# Machine-learning estimates for materials that may not exist

Calculations on Nb4ZnC2Bi (#187) with ML-DFT (r2SCAN) yield a ΔEf of -0.36 eV per atom.

With ML-r2SCAN+rVV10, we obtain for amorphous Ge33As15Se52 (remark: a learned potential made the glass) a formation energy per atom of -0.12 eV per atom.